All results below come from a machine-learned surrogate that estimates what the named method would give; none is a calculation or measurement. Some random noise has been added.

System: Ag(111) on Ta-ended TaB2(0001) (aluminium diboride structure) with 5.2e14 Ti atoms per square centimetre between them (remark: not checked against measurements); functional: estimated r2SCAN; relaxed separation energy per unit area: 3.01 J/m2.
Entry for TiSi2(010) (C49 structure) covered first with Ti at 0.20 monolayer coverage and then with CuAu(101) (remark: this method has passed no lab check, and failed one on pairs that react): estimated r2SCAN+rVV10 relaxed separation work = about 3.1 J/m².
Property: relaxed interfacial work of separation; system: Ag(111) on ReB2(11-20) (rhenium diboride structure) with Si at an areal density of 11.4 nm^-2 between them (remark: not checked against measurements); estimated r2SCAN value: 1.1 J/m2.
With exchange and correlation described by estimated r2SCAN+rVV10, the relaxed work of separation for an interface holding 10.6 atoms/nm² of O between In(101) and tetragonal zirconia-type ZrO2(001) (remark: this method failed a lab check: a work of adhesion's change between two substrates) is 0.44 J/m2.
Note on the Rh(111)/Si3N4(0001) (α-silicon nitride structure) stack with 7.7e14 F atoms per square centimetre between the layers (remark: not checked against measurements): relaxed work of separation (cost per unit area of detaching the film, with the impurity on the more favourable face) with estimated r2SCAN is 1.0 J/m².
According to estimated r2SCAN, the relaxed film-substrate work of separation for an overlayer of Ag(111) on B-ended TiB2(0001) (aluminium diboride structure) with S at a dose of 3.6e14 cm^-2 at the buried interface (remark: not checked against measurements) equals 1.0 J/m².
Question: For the Cu(111)/lithium niobate-type LiTaO3(10-10) stack with B at 0.38 monolayer coverage between the layers (remark: this method failed a lab check: a work of adhesion's change between two substrates), what is the relaxed separation energy per unit area in estimated r2SCAN+rVV10? Answer: 1.5 J/m².
Estimated r2SCAN+rVV10 relaxed film-substrate work of separation for the Cu(111)/HfSiO4(101) (zircon structure) interface with an amount of Cl equivalent to 0.44 ML (remark: this method failed a lab check: a work of adhesion's change between two substrates): 0.6 J/m2.
The work of separation (relaxed separated slabs minus the joined interface, per unit area, with the impurity on its preferred side) for NiAl(110) on WB(112) (α-MoB structure) with Cl at 12.1 atoms per nm² trapped beneath the film (remark: this method has passed no lab check, and failed one on pairs that react), according to estimated r2SCAN+rVV10, is 1.4 J/m².
In the estimated r2SCAN description of CuAu(101) on SiC(10-10) (4H structure) with S at 11.3 atoms per nm² between them (remark: not checked against measurements), the work of adhesion (energy per area to part the interface into relaxed surfaces, leaving the impurity where the energy is lower) is 0.2 J/m2.
The estimated r2SCAN number for the separation energy per unit area (after relaxation, impurity kept on the side that minimizes the energy) of a layer of Pt(111) on a substrate of Li2O(111) (antifluorite structure) with 4.8e14 atoms/cm² of Cl sandwiched between them (remark: not checked against measurements) is 0.4 J/m².
The relaxed work of adhesion that estimated r2SCAN+rVV10 assigns to Pt(111) deposited over 7.8e14 Mg atoms per square centimetre on rutile-type TiO2(110) (remark: this method failed a lab check: a work of adhesion's change between two substrates) is 2.7 J/m².
What does estimated r2SCAN give for the relaxed separation work of the Ir(111)/fluorite-type CeO2(111) stack with 5.6e14 B atoms per square centimetre between the layers (remark: not checked against measurements)? about 2.2 J/m².
With the estimated r2SCAN+rVV10 functional, the separation energy per unit area (after relaxation, impurity kept on the side that minimizes the energy) for the interface between Rh(111) and SiO2(111) (α-cristobalite structure) containing 10.5 atoms/nm² of N (remark: this method failed a lab check: a work of adhesion's change between two substrates) works out to about 0.7 J/m².
